Estimates, from a fitted model

Columns: ML-estimated formation enthalpy [eV/atom]; ML-estimated melting point T_m [K]; ML-estimated total thermal conductivity [W/(cm K)]; ML-estimated average volume per atom [Å³ per atom]
Zn3FeGe3As7 | -0.19 1008 0.0338 21
KC3 | 0.11 1054 0.128 18.7
RbH0.4Cl0.6 | -1.4 761 0.0131 31
MgCd3Te4 | -0.63 1244 0.0223 33
SrCe0.98Y0.02O2.975 | -3.5 2212 0.0343 15.7
Zr2MnN3 | -1.5 2267 0.118 11.3
TeC2Ni | 0.32 1261 0.151 15.5
Cs3AlH6 | -0.33 743 0.0140 22
Cr3Cl2 | -0.68 1154 0.0337 17.3
RbCuBr4 | -1.0 563 0.0067 32
Eu2SnO4 | -2.8 1957 0.0302 15.0
Cs2KCeCl6 | -2.5 1054 0.0072 36
Ti2Si (space group I4/mmm) | -0.70 2388 0.303 15.6
Pd3Ir5 | 0.04 2133 1.11 14.2
Nb2C | -0.60 2846 0.376 13.9
Ag3As5O14 | -1.2 1065 0.0369 12.1
LiZnGaF6 | -2.9 1054 0.0395 10.9
RbNa12H2Br7O4 | -1.7 817 0.0110 21
Ge3O | -0.55 877 0.093 19.2
Na2CdF4 | -2.7 1079 0.0245 13.5
YAsF8 | -3.1 545 0.0187 14.4
YRu2 | -0.26 2009 0.138 17.7
GeSnV | -0.13 1210 0.0283 17.6
ZrSn | -0.69 1942 0.135 22
Mo3.4Pt0.6 | -0.06 2186 0.160 15.5
Cs6Y4SbSI19 | -1.6 978 0.00305 45
ZnCrO4 | -1.7 1098 0.0352 12.5
CsDySb6O17 | -1.9 1595 0.0400 13.8
Se4C60 | 0.12 1580 0.54 10.0
Pt4F (space group P-42_1c) | -0.24 1410 0.305 14.5
ZnSnBr4 | -0.9 535 0.0055 32
HFe(SO4)2 | -1.5 764 0.0393 11.7